Surrogate-model predictions

| compound | space group | system | functional | result |
|---|---|---|---|---|
| wurtzite GaN | P63mc | extra N atom between lattice sites and a single C atom replacing N side by side | ML-estimated HSE06 | binding energy of the pair in charge state +4 3.56 eV |
| diamond cubic Si | Fd-3m | extra, interstitial Ni atom beside a Ni_i interstitial | surrogate HSE06 | binding energy, neutral complex from neutral partners 0.12 eV |
| monoclinic HfO2 | P21/c | Si at an O site paired with a Hf vacancy | estimated HSE06 | binding energy of the pair in charge state -4 2.31 eV |
| alpha-Al2O3 | R-3c | first-neighbour pair formed by S substituting for O and an extra Cu atom between lattice sites | ML-HSE06 | binding energy (positive if they attract) (S_O(0) + Cu_i(+2) → S_O–Cu_i(+2)) 0.63 eV |
| 4H-SiC | - | substitutional Pt on the C site as a nearest neighbour of the Te_C substitutional defect | ML-estimated HSE06 | binding energy (positive if they attract) (Pt_C(-1) + Te_C(+1) → Pt_C–Te_C(0)) 1.45 eV |
| wurtzite AlN | P63mc | vacancy of Al next to interstitial vanadium (V, which isn't a vacancy) | ML-HSE | E_bind ((V_Al-vanadium_i)⁰ from V_Al²⁻ + vanadium_i²⁺, energy cost of separating the pair) 5.58 eV |